However they are worded, all statements below give machine-learned estimates of the named method's results, not calculations or measurements. Some random noise has been added.

The ML-HSE prediction for the binding energy (positive if they attract) (between neutral defects) of an interstitial Ti atom paired with an interstitial Ta atom in 2H-MoS2 is 0.9 eV.
At the ML-HSE level, the pairing energy for neutral defects (positive if bound) for Au$_{\mathrm{i}}$-Pt$_{\mathrm{i}}$ in rock-salt MgO is 4.5 eV.
The ML-HSE number for the complex binding energy (> 0 is attractive) for neutral pair from neutral constituents of Li replacing Zn adjacent to H at an interstitial site in ZnTe (zinc telluride) (F-43m) is 3.0 eV.
ML-HSE binding energy Eb (> 0 is attractive) for neutral defects for a nickel-for-cadmium substitution neighboring a nitrogen-for-tellurium substitution in cubic cadmium(II) telluride: 1.13 eV.
The entry for a Zr atom occupying a Ga lattice site adjacent to a S interstitial defect in alpha-GaN records the ML-HSE binding energy (positive if they attract) (between neutral defects) as 2.5 eV.
The predicted complex binding energy (energy cost of separating the pair) for neutral defects for Hf on Ti's site next to P on O's site in tetragonal SrTiO3 (I4/mcm), using ML-HSE, is about -0.24 eV.
ML-HSE binding energy (positive = bound) for neutral pair from neutral constituents for a Hf(i)-Na(Zn) pair in B4 OZn: 4.22 eV.
Result for a S–Li defect pair (S(O)–Li(i)) in rutile TiO2, ML-HSE level, binding energy of the complex for neutral defects (isolated defects minus complex): about 0.2 eV.
Modelling a Be–Au defect pair (Be_Zn–Au_i) in zinc-blende ZnS with ML-HSE, one finds that the binding energy (energy released on pairing) for neutral pair from neutral constituents is 0.7 eV.
Our ML-HSE estimate of the binding energy (positive if they attract) (between neutral defects) for a complex of a Re substitutional on Si and an Y substitutional on Si in zinc-blende SiC is 1.14 eV.
This section concerns an adsorbed zinc atom paired with an added copper atom on top of the layer at nearest-neighbour distance in single-layer WS$_2$, whose pair binding energy (energy of the isolated neutral defects minus that of the neutral pair) in ML-HSE is 1.6 eV.
ML-HSE puts the complex binding energy (positive means attraction) for neutral defects for P on W's site next to interstitial N in 2H-WS2 (P63/mmc) at 0.93 eV.
For the binding energy (positive if they attract) (between neutral defects) of a complex of Ga-site Ag and Ga-site Ge in CuAu-I ordered In₀.₅Ga₀.₅As (an ordered alloy), ML-HSE yields 0.9 eV.
Our ML-HSE estimate of the pairing energy for neutral pair from neutral constituents (positive = bound) for the complex formed by a Hf interstitial defect and a Cr interstitial defect (Hfᵢ–Crᵢ) in wurtzite ZnO is about 0.9 eV.
The predicted binding energy of the complex (positive = bound) for neutral defects for the Ti_Sn-Ag_i associate in tetragonal SnO, using ML-HSE, is about 1.0 eV.
For the binding energy (positive if they attract) (between neutral defects) of Ta on Sn's site next to interstitial Hf in rutile SnO2 (P42/mnm), ML-HSE yields -0.5 eV.
The defect-pair binding energy (all species neutral, positive for attraction) obtained with ML-HSE for silver occupying one Mo site as a nearest neighbour of zirconium occupying one Mo site in single-layer MoS$_2$ is 0.96 eV.
